At the ML-r²SCAN level, monoclinic Cs2Ba4Ag2Cu21 in C2/m, no. 12 shows a shear modulus of 15 GPa.

According to ML-r2SCAN+rVV10 with HSE06 band edges, the Ir(100)/RbTmS2(0001) contact (remark: this method failed a lab check; 4f levels left out) has an electron barrier of 2.9 eV.

According to ML-r²SCAN, amorphous Co61Cu24Al15 (remark: a learned potential made the glass; the modulus is about 15% above a fully relaxed glass's) has a Young's modulus of 135 GPa.

At the ML-r2SCAN+rVV10 level, monoclinic Mg2CdZn2S5 in C2, no. 5 shows an energy of formation of -1.2 eV/atom.

According to ML-r2SCAN+rVV10, the (103) surface of Li2TaO3 in Immm has a surface energy of 1.1 J/m2.

At the ML-r²SCAN level, the (12-34) face of trigonal Ba2IrIn6 in P-3m1, no. 164 shows an adsorption energy of N by r2SCAN of 0.2 eV.

According to ML-r²SCAN, trigonal Ba6PtAu in P-31c, no. 163 has a plasma frequency of 1.7 eV.

At the ML-r²SCAN level, YSc5In4 in P4/mmm shows a shear modulus of 34 GPa.

According to ML-r²SCAN, cubic TcZn4Ga in F-43m, no. 216 has a bulk modulus of 130 GPa.

At the ML-r²SCAN level, the (11-3) face of monoclinic Bi2NiIrO6 in P21/c, no. 14 shows a work function of 4.8 eV.

According to ML-r2SCAN with HSE06's shift, amorphous Si0.84Y0.16O1.1N0.54 (remark: a learned potential made the glass; this method failed a lab check) has a predicted Tauc gap of 5.1 eV.

At the ML-r²SCAN level, rhombohedral TlIn3Sb2F16 in R-3m, no. 166 shows a hole mass of 5 m_e.